Machine-learning estimates, not calculations

compound, functional, work of interfacial separation [J/m^2]
orthorhombic RuB2(110)/tetragonal Cr5B3(001), ML-estimated r²SCAN+rVV10, 5.51